These calculated values have been blurred a little, so none is exact

BN (F-43m), O migration by the vacancy mechanism, zinc-blende, on N's site, paired with a vacancy of N, charge +2
functional: approximate HSE06
remark: The guest and the vacancy have formal charges of one sign, so they may repel, and be kept together only by the definition
activation energy for migration (in all three dimensions): 7.06 eV